Learned estimates of DFT results for real and hypothetical materials (not simulated directly).

Calculations on Ag<sub>3</sub>SiF<sub>9</sub> (C2/c) with ML-r2SCAN shifted to the HSE06 gap yield an optical constant n at 589 nm of 1.24.
With ML-r2SCAN+rVV10, we obtain for Ca4SiSn2Ge (R3m) an elastic modulus c<sub>13</sub> of 20 GPa.